## Mg2GeSiAs4 in I-42m
ML-r2SCAN results
remark: without LO-TO splitting
highest zone-center phonon: 382 cm⁻¹

## La2(SeO4)3 in R-3c
ML-r2SCAN results
remark: without LO-TO splitting
highest zone-center phonon: 972 cm⁻¹

## Rb2GeSe3 in P-1
ML-r2SCAN+rVV10 results
remark: without LO-TO splitting
highest zone-center phonon: 319 cm⁻¹

## LiRu3O8 in C2/m
ML-r2SCAN+U results
remark: without LO-TO splitting
highest zone-center phonon: 775 cm⁻¹